Machine-learning estimates for real and hypothetical materials (not simulated directly).

ML-r²SCAN run on O4 Pu1 Y1 in #123 finished: electronic permittivity = 6.92
ML-r²SCAN run on Al2 Na2 Sb3 in #14 finished: electronic permittivity by r2SCAN = 9.6